# Machine-learning estimates for possibly hypothetical materials

distrontium nitride (Sr2N) (R-3m, rhombohedral), neutral vacancy on the nitrogen sublattice, N-rich by ML-r2SCAN -> E_form 2.4 eV
SmHgW2Se8(01-2) slab (P-1, triclinic) by ML-r2SCAN -> E_surf 0.2 J/m²